ML estimates for real and hypothetical materials (not calculations):

* Cs₆BaS₄ (P6₃mc): ML-r2SCAN+rVV10 shifted to the HSE06 gap photon energy at which the direct absorption coefficient reaches 1 μm⁻¹ 3.4 eV